Estimates, from a fitted model

Columns: ML-estimated fundamental band gap [eV]; ML-estimated thermal conductivity [W/(cm K)]; ML-estimated formation enthalpy [eV/atom]; ML-estimated fusion temperature [K]
Cs3Sb1.6Bi0.4Cl9 (#150) is 2.83, 0.0032, -1.6, 861
Mg1 N2 Ni2 is 1.02, 0.15, -0.30, 1560
BaTmCuTe3 is 1.33, 0.010, -1.4, 1467
GaAs0.25P0.75 is 2.12, 0.25, -0.49, 1565
Na3LiP2S7 is 3.16, 0.011, -0.9, 773
Cs0.3Rb0.7SnI3 is 1.49, 0.0030, -1.0, 651
Mg0.15Mn4.85Si3O12 is 2.91, 0.033, -2.6, 1607
Na1 Se2 Tm1 (#166) is 3.18, 0.029, -1.9, 1731
Ag2 S2 Sr1 is 2.10, 0.011, -1.0, 1448
TbBiAs2O8 (I41/amd) is 3.75, 0.027, -2.0, 1560
Al0.28Ga0.72P is 2.35, 0.30, -0.59, 1739
Sr2GaNb0.95Mo0.05O6 is 3.54, 0.035, -3.0, 2065
K3 La8 O25 Si2 Ta3 is 4.74, 0.014, -3.4, 2079
Rb0.05Na2.95SeBr is 3.23, 0.016, -1.5, 1089
Ba2V2W1.6Mo0.4O11 (#11) is 1.59, 0.021, -2.7, 1674
BaZrS0.71Se2.29 is 1.38, 0.009, -1.9, 1671